Learned estimates of DFT results.

ML-DD-r²SCANH run on GaBeBO4 (I212121) finished: estimated electronic band gap = 8.14 eV
ML-r²SCAN run on manganese antimonide/amorphous alumina, interfacial oxygen 7 nm⁻² (remark: a learned potential made the glass; this method failed a lab check) finished: effective work function of the metal on the dielectric = 5.43 eV
ML-r²SCAN run on Sc4Y2S9 (P-3c1), Sc and S on each other's sites, charge: 0 finished: antisite pair formation energy (nearby sites) = 7.29 eV
ML-r²SCANh run on SrRbAsO3 (C2/m) (remark: without LO-TO splitting) finished: maximum zone-center phonon frequency (no LO-TO splitting) = 773 cm^-1
ML-r²SCAN+rVV10 run on ordered In0.875Al0.125P (F-43m), 300 K finished: κ_L (isotopically pure) = 37 W m-1 K-1
ML-r²SCAN+rVV10 run on non-crystalline In19.2Zn13.2Ga10.2O57.4 (remark: a learned potential made the glass) finished: mass per unit volume = 6.16 g/cm^3
ML-r²SCAN run on WMgSiO6 (P312) finished: ion-clamped dielectric constant (r²SCAN) = 4.26
ML-r²SCAN run on crystalline Ir3WN4/amorphous silica (remark: a learned potential made the glass; this method failed a lab check) finished: effective work function of the metal on the dielectric = 4.89 eV
ML-HSE06 run on CTi2O6 (Pnma) (remark: without LO-TO splitting) finished: maximum zone-center phonon frequency (no LO-TO splitting) = 1521 cm^-1
an ML model of a learned potential run on amorphous Si28S72 finished: density (d) = 1.79 g/cm^3
an ML model of a dielectric-dependent hybrid + spin-orbit coupling run on interface of PbTi0.5Zr0.5O3 with Ba0.5Sr0.5Zr0.75Sn0.25O3, strained to KTaO3 (001) (remark: this method failed a lab check) finished: VBM of PbZr0.5Ti0.5O3 relative to Ba0.5Sr0.5Zr0.75Sn0.25O3 = 1.45 eV
ML-HSE06 run on amorphous Sc41Si34Pd25 oxynitride with 23% N (remark: a learned potential made the glass) finished: estimated band gap including tail states = 3.51 eV